- monoclinic yttrium orthosilicate (11-1) with a fcc actinium(111) overlayer: ML-r2SCAN+rVV10 (remark: this method failed a lab check) interfacial work of separation 1.25 J/m^2
- Gd3Mn3VGa7S19 (space group P-1): ML-r2SCAN effective mass of a hole (m*_h) 7.4 mₑ
- LaIn (space group Pm-3m, no. 221), (110)-oriented surface: ML-r2SCAN work function Φ 3.09 eV
- In5Bi2 (space group Cmcm, no. 63), neutral vacancy on the In sublattice (V_In), indium-rich environment: ML-r2SCAN+rVV10 ΔE_f 0.18 eV
- In7ZrV8O32 (space group C2/m), neutral In vacancy, In-rich: ML-r2SCAN ΔE_f 2.11 eV
- Na2PdSeS (space group Cmc2_1, no. 36), Pd self-interstitial (Pd_i), under the most favorable growth conditions for the defect: ML-r2SCAN with HSE06 band edges (remark: further charges may be stable) midgap formation energy 1.05 eV
- Sr2Co(AsO4)2 (space group P-1): ML-r2SCAN+U effective mass of a hole (m*_h) 17.2 mₑ
- AuScO2 (space group R-3m, no. 166), (01-12)-oriented surface: ML-RPBE E_ad of O using RPBE 3.04 eV
- V(TiO3)2 (space group C2/c, no. 15): ML-r2SCAN+U estimated E_gap 0.94 eV
- orthorhombic YGe(001) contact on cubic gadolinium oxide (110): ML-r2SCAN+rVV10 with HSE06 band edges (remark: this method failed a lab check; 4f levels left out) n-type SBH 1.22 eV
- Sr8Cd7NiO16 (space group C2/m, no. 12), (010)-oriented surface: ML-r2SCAN surface energy 0.82 J/m^2
- SiSeS (space group Cmmm, no. 65), Fe-on-Si substitution (Fe_Si), under the most favorable growth conditions for the defect: ML-r2SCAN+rVV10 with HSE06 band edges (remark: further charges may be stable) midgap formation energy 0.85 eV
- Y in Mo at 600 K: ML-r2SCAN Gibbs free energy of grain boundary segregation -1.44 eV
- Hf26O49S3 (space group P1): ML-HSE06 estimated E_gap 3.95 eV
- FeIr2 (space group Immm, no. 71), (011)-oriented surface: ML-r2SCAN work function Φ 4.84 eV
- PtCoO2–gallium nitride (10-10) interface: ML-r2SCAN interface energy -0.34 J/m^2
- Ca12MgFe6 (space group Im-3): ML-r2SCAN bare plasma frequency ω_pl 1.88 eV
- K4Na4ZrPt3S12 (space group Cmce, no. 64): ML-r2SCAN r2SCAN electronic dielectric constant 5.36
- Sn8O3N (space group R-3m, no. 166): ML-r2SCAN ΔE_f -0.51 eV/atom
- Hf3Tl (space group I4/mmm, no. 139), (111)-oriented surface: ML-r2SCAN work function Φ 3.92 eV
- cubic cadmium sulfide (110)/hexagonal silicon nitride (10-10) stack: ML-r2SCAN+rVV10 with HSE06 band edges band offset VBM(CdS) − VBM(Si3N4) 0.33 eV
- Au in Pd at 700 K: ML-r2SCAN Gibbs free energy of grain boundary segregation -0.15 eV
- Sc5Cs2Bi2 (space group Cmce): ML-r2SCAN+rVV10 ΔE_f -0.35 eV/atom
- Li3PO4 (space group Pmn2_1, no. 31), C-on-O substitution (C_O): ML-r2SCAN with HSE06 band edges (remark: further charges may be stable) trap level E_t − E_v (0/−) 5.00 eV
- CaIn2O4 (space group Fd-3m, no. 227), Mg-on-In substitution (Mg_In): ML-r2SCAN with HSE06 band edges (remark: further charges may be stable) trap level E_t − E_v (0/−) 1.13 eV
- Rb3TlBr4 (space group I4/mmm, no. 139): ML-r2SCAN+rVV10 effective mass of a hole (m*_h) 0.67 mₑ
- interface of zinc telluride with InP0.25As0.75 grown on ZnTe(001): ML-HSE06 with spin–orbit coupling (remark: this method failed a lab check) band offset VBM(ZnTe) − VBM(InAs0.75P0.25) -0.01 eV
- Ba(SCN)2 (space group C2/c, no. 15), Si-on-N substitution (Si_N): ML-r2SCAN with HSE06 band edges (remark: further charges may be stable) trap level E_t − E_v (0/−) 2.95 eV
- Sr3Bi2(SO3)6 (space group R-3c): ML-r2SCAN ΔE_f -1.83 eV/atom
- Cs3LuF6 (space group R3, no. 146): ML-r2SCAN estimated E_gap 6.21 eV
- K2Sn(BSe3)2 (space group R-3m, no. 166), (0001)-oriented surface: ML-r2SCAN valence band maximum below the vacuum level 4.20 eV
- BaCoGe3 (space group Cmcm, no. 63), (010)-oriented surface: ML-r2SCAN CO adsorption energy using the regularized-restored SCAN (r²SCAN) functional -0.89 eV